None of the values below was calculated or measured; each is a machine-learned estimate of what the named method would yield. Some random noise has been added.

The ML-predicted r2SCAN data give the dopant segregation energy (best interface site relative to the semiconductor interior, negative if the interface is preferred) for Y3Si5 on Ge(111) with Bi on the Ge sublattice at the interface (remark: an idealized interface) as about -0.9 eV.
For the Sb (arsenic type)/SiGe(110) heterointerface hosting interstitial Ti (remark: an idealized interface), the ML-predicted r2SCAN interfacial dopant segregation energy is about -0.7 eV.
The ML-predicted r2SCAN result for the dopant segregation energy (best interface site relative to the semiconductor interior, negative if the interface is preferred) of an interface between Bi (arsenic type) and Ge(111) containing F at an interstitial site (remark: an idealized interface) is -1.0 eV.
Within ML-predicted r2SCAN, the dopant segregation energy for substitutional N on the Ge site at the interface of PtIn2 on Ge(110) (remark: an idealized interface) comes to -2.3 eV.
Using ML-predicted r2SCAN, we find that the segregation energy (energy change on moving the dopant from inside the semiconductor to its most stable interface site) for the Se-on-Si substitution placed at the Ga (α-gallium)-on-Si(111) interface (remark: an idealized interface) is about -2.16 eV.
The ML-predicted r2SCAN prediction for the interfacial dopant segregation energy of the As-on-Si substitution at the interface of SiGe(001) with an overlayer of HfSi (FeB type) (remark: an idealized interface) is -1.2 eV.
Property: bulk-to-interface transfer energy (dopant energy at the best interface site minus that in the semiconductor); system: the amorphous AlLaO3/Ge(001) interface with interstitial N (remark: an idealized interface; a learned potential made the glass); ML-predicted r2SCAN value: -1.85 eV.
Note on a single Be atom replacing Si at the interface of LaGe (relaxed from COD 7222537) on Si(001) (remark: an idealized interface): interface segregation energy (referenced to the dopant inside the semiconductor, negative if the best interface site attracts it) with ML-predicted r2SCAN is -1.84 eV.
With the ML-predicted r2SCAN functional, the minimum segregation energy (interface minus semiconductor interior, at the most favourable site) for the Ag interstitial at the VGe2 (CrSi2 type)/Si(110) interface (remark: an idealized interface) works out to about -2.2 eV.
Note on interstitial Ta at the interface of Ge(110) with an overlayer of HfAl3 (remark: an idealized interface): interfacial segregation energy with ML-predicted r2SCAN is about -2.9 eV.
Estimated dopant segregation energy for an interface between FeGe and Ge(110) containing one Na atom in an interstitial position (remark: an idealized interface) (ML-predicted r2SCAN): about -1.9 eV.
Evaluating the best-site segregation energy for substitutional Mg at an interface site in the amorphous Hf0.5Zr0.5O1.45N0.36/Si(001) stack (remark: an idealized interface; a learned potential made the glass) with ML-predicted r2SCAN gives -2.2 eV.
In ML-predicted r2SCAN, the dopant segregation energy (positive if the dopant prefers the semiconductor interior to every interface site) associated with one Cr atom in an interstitial position where Ni3Ge (Cu3Au type) meets Si(001) (remark: an idealized interface) is about -1.85 eV.
